Neither calculated nor measured, every value below is a machine-learned model's estimate of what the named method would find. Some random noise has been added.

At the ML-predicted r2SCAN level, the interface segregation energy (lowest-energy interface site minus semiconductor bulk site) for substitutional Bi on the Si site at the Si(111) face beneath a layer of VGe2 (CrSi2 type) (remark: an idealized interface) is about -1.2 eV.
For the relaxed separation work of an overlayer of Cu(111) on TiSi-ended Mn5Si3-type Ti5Si3(0001) with 1.0e15 B atoms per square centimetre at the buried interface (remark: not checked against measurements), ML-predicted r2SCAN yields about 3.3 J/m².
Q: What is the ML-predicted HSE06 interstitial trapping energy for the Cl interstitial attached to the vacancy-centred Mg3V cluster in silicon (remark: all defects neutral)? A: about 4.58 eV.
For the Re_Si substitutional defect adjacent to Sb occupying one O site in α-quartz SiO2, the ML-predicted HSE06 pair stabilization energy (energy saved by combining two neutral defects into a neutral complex) is 3.18 eV.
Entry for an interface holding B impurities at 1.4e15 cm⁻² between CuZn(110) and GaN(10-10) (wurtzite structure) (remark: this method failed its lab check): ML-predicted r2SCAN+rVV10 work of adhesion (energy per area to part the interface into relaxed surfaces, leaving the impurity where the energy is lower) = 2.5 J/m².
ML-predicted HSE06 | substitutional Be on the Ge site as a nearest neighbour of the Cu-on-Si substitution in SiGe, ordered as zinc blende (the real alloy is random) | binding energy (separated minus paired, all defects neutral) | about 0.4 eV
Applied to a single Fe interstitial held at the vacancy-dopant cluster As2V in silicon, ML-predicted HSE06 gives the attachment energy (one extra neutral interstitial joining a neutral cluster, positive if bound) as 3.0 eV.
Note on a complex of an extra Pt atom between lattice sites and one Hf atom in place of a host Ge atom at nearest-neighbour separation in germanium: binding energy (energy released when two neutral defects form a neutral pair) with ML-predicted HSE06 is 2.6 eV.
For the bulk-to-interface transfer energy (dopant energy at the best interface site minus that in the semiconductor) for Zn at a site normally held by Ge at the interface of Gd3Si5 on Ge(111) (remark: an idealized interface), the ML-predicted r2SCAN value is -0.6 eV.
For Cu(001) deposited over O at 1/2 monolayer coverage on MgF2(110) (rutile structure) (remark: this method failed a lab check: a work of adhesion's change between two substrates), the relaxed work of separation (cost per unit area of detaching the film, with the impurity on the more favourable face) at the ML-predicted r2SCAN+rVV10 level of theory is 0.6 J/m2.
In the ML-predicted HSE06 description of germanium containing the N interstitial attached to a monovacancy with two Be substituted in its first shell (remark: all defects neutral), the interstitial trapping energy is 4.1 eV.
Estimated interstitial trapping energy (energy before capture minus energy after, neutral charge states throughout) for the defect in Si (Fd-3m) made by adding one Sc atom in an interstitial position to a vacancy with four Ga on neighbouring lattice sites (ML-predicted HSE06): 1.8 eV.
If you need the work of separation (relaxed separated slabs minus the joined interface, per unit area, with the impurity on its preferred side) for Tl(0001) bonded to Mo2C(110) (ζ-Fe2N structure) with 3.3 F atoms per square nanometre in between (remark: this method has passed no lab check, and failed one on pairs that react), ML-predicted r2SCAN+rVV10 gives about 1.2 J/m2.
